The (42-1) surface plane of Ni<sub>2</sub>CuZn<sub>8</sub> (C2/m) was studied in ML-r²SCAN, where its surface energy equals 1.20 J/m². the MoNCl<sub>3</sub> bilayer was studied in ML-r2SCAN+rVV10 (remark: this method failed a lab check), where its work of separation equals 0.161 J/m². Immm Nb3B4(001) on P-3m1 Hf2N2S(01-11) was studied in ML-r2SCAN+rVV10 with HSE06 band edges (remark: this method failed a lab check), where its electron barrier equals 0.22 eV. Within ML-r2SCAN with HSE06 band edges, a NbNi<sub>3</sub>/InAs (100) Schottky junction (remark: this method failed a lab check) is found to have an electron barrier of -0.33 eV. Within ML-r2SCAN+rVV10, a neutral Y vacancy in Y2Se3 (R-3m) (Y-rich) is found to have a defect formation energy of 8.43 eV. AgPt<sub>4</sub>S<sub>8</sub> (P-3c1) was studied in ML-r²SCAN, where its shear modulus equals 23.3 GPa. Within ML-r²SCAN, the (110) surface plane of Y<sub>11</sub>Ni<sub>4</sub>Ag<sub>9</sub> (Cmmm) is found to have a work function of 3.15 eV. Li<sub>5</sub>Ta<sub>3</sub>ZnGeO<sub>13</sub> (P2<sub>1</sub>/c) was studied in ML-r²SCAN, where its static permittivity equals 25.6. CuPtO<sub>3</sub> (P-1) was studied in ML-r²SCAN, where its mean electron mass equals 4.3 electron masses. germanium monosulfide (GeS) (R3m) was studied in ML-r2SCAN+rVV10, where its energy of formation equals -0.20 eV per atom. Within ML-r²SCAN, the (31-1) surface plane of iron telluride (FeTe) (C2/c) is found to have an ionization potential of 4.79 eV. The (110) surface plane of LiIn<sub>2</sub>SbS<sub>2</sub> (I-4m2) (from the bulk band edges) was studied in ML-r2SCAN+rVV10, where its ionization potential equals 5.00 eV. Within ML-r²SCAN, Hf<sub>4</sub>CoNi<sub>2</sub> (R-3m) is found to have a bulk modulus of 142 GPa. Within ML-r²SCAN, amorphous B<sub>2</sub>O<sub>3</sub>-TiO<sub>2</sub> (molar ratio 55:45) (remark: a learned potential made the glass) is found to have a static dielectric constant of 7.38. Within ML-r²SCAN, the (100) surface plane of W<sub>5</sub>Si<sub>6</sub> (I4/mmm) is found to have a surface energy of 2.60 J/m². Within ML-r2SCAN+rVV10 with HSE06 band edges, cubic Ir (100) deposited on stannite Cu<sub>2</sub>CdSnTe<sub>4</sub> (101) (remark: this method failed a lab check) is found to have an electron barrier of 0.23 eV.